Estimated by a model fitted to DFT

Compound & Space group & System & Method & Remark & Result \\
\hline
polar orthorhombic hafnium dioxide & Pca2$_{1}$ & Na–Na complex (Na$_\text{Hf}$–Na$_\text{i}$) & estimated hybrid DFT (HSE06) & - & binding energy of the complex for (Na$_\text{Hf}$–Na$_\text{i}$)$^{2-}$ formed from Na$_\text{Hf}^{3-}$ + Na$_\text{i}^{+}$ (positive if bound) 1.15 eV \\
HfSiO$_{4}$ (hafnium orthosilicate) & I4$_{1}$/amd & Ga–N complex (Ga$_\text{Si}$–N$_\text{O}$) & ML-hybrid DFT (HSE06) & - & binding energy of the complex for (Ga$_\text{Si}$–N$_\text{O}$)$^{-}$ formed from Ga$_\text{Si}^{-}$ + N$_\text{O}^{0}$ (positive if bound) 0.21 eV \\
alpha-aluminium oxide & - & Nb–Si complex (Nb$_\text{Al}$–Si$_\text{Al}$) & ML-estimated hybrid DFT (HSE06) & shallow levels aren't counted & (3+/2+) CTL above the VBM 3.32 eV \\
ordered Hf$_{0.5}$Zr$_{0.5}$O$_{2}$ & Pc & N–vacancy complex (N$_\text{O}$–V$_\text{Hf}$), an ordered alloy & ML-hybrid DFT (HSE06) & - & binding energy of the complex for (N$_\text{O}$–V$_\text{Hf}$)$^{2-}$ formed from N$_\text{O}^{-}$ + V$_\text{Hf}^{-}$ (positive if bound) 2.58 eV \\
cubic diamond (carbon) & - & Sn–O complex (Sn$_\text{C}$–O$_\text{i}$) & ML-hybrid DFT (HSE06) & shallow levels aren't counted & (0/2−) CTL above the VBM 3.8 eV \\
diamond cubic silicon & Fd$\bar{3}$m & Ga–P complex (Ga$_\text{Si}$–P$_\text{Si}$) & ML-estimated hybrid DFT (HSE06) & - & binding energy of the complex for (Ga$_\text{Si}$–P$_\text{Si}$)$^{0}$ formed from Ga$_\text{Si}^{-}$ + P$_\text{Si}^{+}$ (positive if bound) 0.78 eV \\
ceria (cerium(IV) oxide) & - & C–Cl complex (C$_\text{O}$–Cl$_\text{O}$) & ML-predicted hybrid DFT (HSE06) & - & binding energy of the complex for (C$_\text{O}$–Cl$_\text{O}$)$^{3+}$ formed from C$_\text{O}^{2+}$ + Cl$_\text{O}^{+}$ (positive if bound) 0.37 eV \\
sinoite (disilicon dinitride oxide) & - & Ba–vacancy complex (Ba$_\text{Si}$–V$_\text{Si}$) & ML-estimated hybrid DFT (HSE06) & - & binding energy of the complex for (Ba$_\text{Si}$–V$_\text{Si}$)$^{2-}$ formed from Ba$_\text{Si}^{2-}$ + V$_\text{Si}^{0}$ (positive if bound) 3.05 eV \\